a-GeO₂-Al₂O₃-Sc₂O₃ (molar ratio 82.4:14.1:3.5) was studied in an ML model of a learned potential, where its density equals 3.28 g/cm³.